Surrogate-model predictions

formula  space group  case  theory  remark  result
silicon  -  complex of an interstitial Mn atom and one Mg atom in place of a host Si atom at nearest-neighbour separation  ML-estimated HSE06  -  equilibrium binding energy at the conduction band's bottom 1.35 eV
SiC  -  +2 state of Ca in interstitial configuration, 4H  estimated HSE06  -  migration enthalpy 2.46 eV
o-HfO2  Pca21  complex of a missing O atom and a Li interstitial  surrogate HSE06  -  energy lowering upon pairing, v_O(-2) + Li_i(+1) → v_O–Li_i(-1) 1.64 eV
HfZrO4  Pc  Ag_Hf-Be_Hf pair, an ordered alloy  ML-HSE06  -  pair binding energy for a Fermi level at the conduction band's bottom -0.38 eV
AlN  P63mc  interstitial Mn atoms with charge +2, wurtzite  surrogate r2SCAN  -  migration barrier 1.96 eV
α-quartz SiO2  -  1NN complex of Sr occupying one Si site with one N atom in an interstitial position  ML-estimated HSE06  shallow levels aren't counted  +1/0 ionization level above the VBM 1.84 eV
InGaZnO4  P2/m  Si substituting for In next to Te at an O site, an ordered alloy  ML-estimated HSE06  shallow levels aren't counted  location of ε(+5/+3) above the valence band edge 0.22 eV
α-Al2O3  R-3c  Te on the O sublattice with a single Cu interstitial as its nearest neighbour  ML-predicted HSE06  -  binding energy (attraction positive) for Te_O(0) + Cu_i(+2) → Te_O–Cu_i(+2) 0.75 eV